compound; symmetry; case; functional; remark; result
amorphous Hf87Ti9La4 oxide; -; -; ML-r2SCAN+rVV10; a learned potential made the glass; ΔE_form -3.70 eV/atom
CsCuHfS3; P21/m; Va_Hf center; ML-HSE; further charges may be stable; (0/+) defect level above the top of the valence band 0.01 eV
bilayer InSiTe3; -; -; ML-r2SCAN+rVV10; this method failed a lab check; work of separation W_sep 0.260 J m-2
largely disordered HfPt on top of a-Al2O3, with 2 O/nm² at the interface; -; -; ML-r²SCAN; "a learned potential made the glass; this method failed a lab check"; Φm,eff 3.79 eV
Ba4(CN2)N2; P-1; -; ML-r²SCAN; -; εs 28.1
orthorhombic Cu2ZnSiS4(010) on a tetragonal CuInS2(110) substrate; -; -; ML-r2SCAN+rVV10; this method failed a lab check; W_sep 0.55 J m-2
Au(111)/LaAlO3(10−14) interface; -; -; ML-r2SCAN+rVV10 with HSE06 band edges; -; Schottky barrier Φn 2.15 eV
V2TeO6; P42/mnm; (100) surface, from the bulk band edges; ML-r2SCAN+U; -; valence band maximum below the vacuum level 6.65 eV